Learned estimates of DFT results for real and hypothetical materials.

According to ML-HSEsol, Ca₂₇Po₂S₂₅ in Immm, orthorhombic (remark: without LO-TO splitting) has a maximum zone-center phonon frequency (no LO-TO splitting) of 316 1/cm.

At the ML-DFT (r2SCAN) level, GaSn₂₃ in Pm3̄n, cubic (remark: without LO-TO splitting) shows a maximum zone-center phonon frequency (no LO-TO splitting) of 177 1/cm.

According to ML-PBEsol+U, Dy₂Ru₂S₇ in Fd3̄m, cubic (remark: without LO-TO splitting) has a maximum zone-center phonon frequency (no LO-TO splitting) of 402 1/cm.

According to ML-DFT (r2SCAN), AlFe₃Tc₄O₁₄ in Pm, monoclinic (remark: without LO-TO splitting) has a maximum zone-center phonon frequency (no LO-TO splitting) of 789 1/cm.

According to ML-r²SCAN+U, LaUMoO₆ in P2₁/c, monoclinic (remark: without LO-TO splitting) has a maximum zone-center phonon frequency (no LO-TO splitting) of 726 1/cm.

At the ML-DFT (r2SCAN) level, Dy5Tm5Al6C8 in Imm2 (remark: without LO-TO splitting) shows a maximum zone-center phonon frequency (no LO-TO splitting) of 694 1/cm.

According to ML-r²SCAN+U, Mn₂WO₅ in Immm, orthorhombic (remark: without LO-TO splitting) has a maximum zone-center phonon frequency (no LO-TO splitting) of 853 1/cm.

According to ML-DFT (r2SCAN), Ba₂PuHfO₆ in R3̄, rhombohedral (remark: without LO-TO splitting) has a maximum zone-center phonon frequency (no LO-TO splitting) of 752 1/cm.

At the ML-DFT (r2SCAN) level, Ba₃Al₅ in P6₃/mmc, hexagonal (remark: without LO-TO splitting) shows a maximum zone-center phonon frequency (no LO-TO splitting) of 320 1/cm.

According to ML-r²SCAN+rVV10, ordered Mg₀.₇₅Hg₀.₂₅Se in P4̄3m, cubic (remark: without LO-TO splitting) has a maximum zone-center phonon frequency (no LO-TO splitting) of 298 1/cm.

According to ML-DFT (r2SCAN), MnY2O5 in Pm (remark: without LO-TO splitting) has a maximum zone-center phonon frequency (no LO-TO splitting) of 719 1/cm.

At the ML-DFT (r2SCAN) level, K₂ThTeO₆ in Fm3̄m, cubic (remark: without LO-TO splitting) shows a maximum zone-center phonon frequency (no LO-TO splitting) of 803 1/cm.